Rough figures, taken from calculations and perturbed at random

Compound  Space group  System  Theory  Remark  Result
YOF  R-3m  In in interstitial configuration in the +3 charge state, rhombohedral  approximate HSE06  r2SCAN's barrier changed by +0.36 eV from the smaller supercell to the larger, so it may not be converged in the cell's size; In r2SCAN the search met a form with two or more host atoms on other elements' sites, 3.2 eV under the path's top; The lowest form's or the saddle's largest moves, in the smaller cell and then in HSE06, add up to over 0.8 Å, so HSE06's value is less sure  migration barrier (within the (0 0 1) plane) 3.05 eV
zinc-blende ZnSe  -  interstitially diffusing F carrying total charge -1  approximate r2SCAN  -  migration energy (in all three dimensions) 1.69 eV
bixbyite Y2O3  -  Sn on interstitial sites, q = +4  approximate r2SCAN  -  migration barrier (in all three dimensions) 2.04 eV
diamond  -  substitutional N on the C sublattice diffusing with a C vacancy, q = 0, unpaired electrons: 1  approximate r2SCAN  -  migration barrier (in all three dimensions) 5.89 eV
BN  -  Ti interstitial in the +2 charge state, hexagonal, unpaired electrons: 2  approximate r2SCAN  -  kinetic barrier to long-range diffusion (within the (0 0 1) plane) 0.7 eV
orthorhombic YF3  -  diffusing B interstitials [+3]  approximate r2SCAN  -  migration enthalpy (along [0 1 0]) 1.58 eV
ZnS  -  H on interstitial sites, q = -1, zinc-blende  approximate r2SCAN  -  migration barrier (in all three dimensions) 1.15 eV
Si3N4  P63/m  O interstitial [-2], β-phase  approximate HSE06  -  migration barrier (along [0 0 1]) 0.56 eV